{"formula": "Y2Sc2GeTeSe2", "sg": "Pmmm", "xc": "ML-r²SCAN+rVV10", "remark": "without LO-TO splitting", "maximum zone-center phonon frequency (no LO-TO splitting) [cm-1]": 247}
{"formula": "Ni2InSbO6", "sg": "R3", "xc": "ML-r²SCAN+U", "remark": "without LO-TO splitting", "maximum zone-center phonon frequency (no LO-TO splitting) [cm-1]": 685}